Surrogate-model predictions

Q: What does ML-estimated hybrid DFT (HSE06) give for Lu_Hf–V_Hf in o-HfO₂ (Pca2₁, #29) (remark: shallow levels aren't counted)?
A: The (-3/-5) CTL above the VBM is 2.18 eV.

Task: estimate the ML-predicted hybrid DFT (HSE06) result for Cd on Ga's site next to interstitial N in β-Ga2O3 (C2/m) (remark: shallow levels aren't counted).
Answer: (+1/0) CTL above the VBM 1.82 eV

Task: estimate the ML-hybrid DFT (HSE06) result for Mo_Zr–Niᵢ in monoclinic ZrO₂ (P2₁/c, #14) (remark: shallow levels aren't counted).
Answer: (+1/0) CTL above the VBM 3.29 eV